Compound & Symmetry & Functional & Remark & Result \\
\hline
glassy B$_8$Co$_{50}$W$_{42}$ & - & ML-DFT-r2SCAN & a learned potential made the glass & energy of formation ΔE$_f$ 0.24 eV per atom \\
RbGa$_4$O(OH)$_3$F$_8$ & P1 & ML-DFT-r2SCAN & - & hole effective mass m$_p$* 10.8 m₀ \\
amorphous Si67Mg29Sc4 oxide & - & ML-DFT-r2SCAN & a learned potential made the glass & per-atom formation energy -2.94 eV per atom \\
Si$_{0.53}$Ta$_{0.47}$O$_x$N$_y$ glass (N/(N+O) = 0.2) & - & ML-DFT-r2SCAN & a learned potential made the glass & per-atom formation energy -2.47 eV per atom \\
Y$_3$AuO$_6$ & P-1 & ML-DFT-r2SCAN & - & static dielectric constant ε$_0$ 14.6 \\
Al$_2$O$_3$-GeO$_2$ glass (49.3 mol% Al$_2$O$_3$, balance GeO$_2$) & - & ML-DFT-r2SCAN & a learned potential made the glass & predicted E$_g$ (with band tails) 3.77 eV \\
interface of ZnTe with AlGaSb (Al fraction 0.125) on GaSb(110) & - & ML-HSE06 + SOC & this method failed a lab check & conduction band offset ΔE$_c$ (positive if lower in the first layer) -0.49 eV \\
interface between LaPd$_5$ and GaAs(001) & - & ML-r²SCAN with HSE06 band edges & this method failed a lab check & n-type Schottky barrier 0.68 eV \\